Estimated by a model fitted to DFT

When the (C(O)–La(Mg)) defect complex in MgO is calculated with ML-HSE06 (remark: shallow levels aren't counted), the (7+/5+) defect level above the top of the valence band is 0.38 eV.
We ran ML-predicted HSE06 on the (In(Si)–Na(Si)) defect complex in Si (remark: shallow levels aren't counted) and found that its (+/0) defect level above the top of the valence band is 0.24 eV.
When the (Sr(Y)–Zn(Y)) defect complex in cubic Y2O3 in Ia-3, No. 206 is calculated with ML-estimated HSE06 (remark: shallow levels aren't counted), the (2−/4−) defect level above the top of the valence band is 5.65 eV.
We ran ML-estimated HSE06 on the (Mn(Ga)–S(N)) defect complex in GaN (remark: shallow levels aren't counted) and found that its (+/0) defect level above the top of the valence band is 1.22 eV.
We ran estimated HSE06 on the (B(Mo)–Na(Mo)) defect complex in 2H-MoS2 (remark: shallow levels aren't counted) and found that its (2−/3−) defect level above the top of the valence band is 1.07 eV.
We ran surrogate HSE06 on a vacancy of O next to interstitial Mn in monoclinic HfO2 in P21/c (remark: shallow levels aren't counted) and found that its (4+/3+) defect level above the top of the valence band is 1.98 eV.
We ran estimated HSE06 on B on Ge's site next to Ta on Si's site in zinc-blende SiGe in F-43m (an ordered alloy) (remark: shallow levels aren't counted) and found that its (0/−) defect level above the top of the valence band is 1.01 eV.
We ran surrogate HSE06 on the (Re(B)–Ni(i)) defect complex in h-BN in P6_3/mmc, No. 194 (remark: shallow levels aren't counted) and found that its (2+/+) defect level above the top of the valence band is 1.57 eV.
We ran surrogate HSE06 on the (Ni(Al)–Fe(i)) defect complex in theta-Al2O3 (remark: shallow levels aren't counted) and found that its (0/−) defect level above the top of the valence band is 4.78 eV.
We ran ML-predicted HSE06 on the (Se(P)–Zr(In)) defect complex in InP (remark: shallow levels aren't counted) and found that its (2+/0) defect level above the top of the valence band is 1.33 eV.
When the (B(Zr)–Hf(Zr)) defect complex in monoclinic ZrO2 in P2_1/c, No. 14 is calculated with ML-HSE06 (remark: shallow levels aren't counted), the (2+/+) defect level above the top of the valence band is 0.45 eV.
We ran surrogate HSE06 on the (Cl(i)–H(i)) defect complex in 4H-SiC in P6_3mc, No. 186 (remark: shallow levels aren't counted) and found that its (0/2−) defect level above the top of the valence band is 3.09 eV.
When interstitial Fe next to interstitial vanadium (V, which isn't a vacancy) in α-quartz SiO2 in P3221 is calculated with ML-predicted HSE06 (remark: shallow levels aren't counted), the (0/−) defect level above the top of the valence band is 6.63 eV.
We ran surrogate HSE06 on the (Te(O)–Fe(i)) defect complex in rutile GeO2 in P4_2/mnm, No. 136 (remark: shallow levels aren't counted) and found that its (4+/3+) defect level above the top of the valence band is 0.57 eV.
We ran ML-HSE06 on the (S(N)–K(i)) defect complex in AlN (remark: shallow levels aren't counted) and found that its (+/0) defect level above the top of the valence band is 4.8 eV.
When the (In(O)–Re(Zn)) defect complex in InGaZnO4 in P2/m, No. 10 (chemically ordered alloy) is calculated with ML-predicted HSE06 (remark: shallow levels aren't counted), the (6+/3+) defect level above the top of the valence band is 0.76 eV.
We ran estimated HSE06 on the (Ta(Ga)–Li(i)) defect complex in beta-Ga2O3 (remark: shallow levels aren't counted) and found that its (2+/+) defect level above the top of the valence band is 3.38 eV.
When the (Hf(W)–V(Se)) defect complex in 2H-WSe2 is calculated with ML-HSE06 (remark: shallow levels aren't counted), the (0/−) defect level above the top of the valence band is 0.18 eV.
We ran surrogate HSE06 on the (Mg(Zr)–V(Hf)) defect complex in HfZrO4 in Pc, No. 7 (chemically ordered alloy) (remark: shallow levels aren't counted) and found that its (4−/6−) defect level above the top of the valence band is 2.36 eV.
We ran ML-predicted HSE06 on the (Be(Si)–C(N)) defect complex in β-Si3N4 in P6_3/m, No. 176 (remark: shallow levels aren't counted) and found that its (−/2−) defect level above the top of the valence band is 2.95 eV.
We ran ML-estimated HSE06 on the (Re(Si)–Ti(Si)) defect complex in sinoite (Si2N2O) (remark: shallow levels aren't counted) and found that its (0/−) defect level above the top of the valence band is 4.2 eV.
When the (B(Sr)–Zr(Ti)) defect complex in tetragonal SrTiO3 in I4/mcm, No. 140 is calculated with ML-HSE06 (remark: shallow levels aren't counted), the (2+/+) defect level above the top of the valence band is 0.4 eV.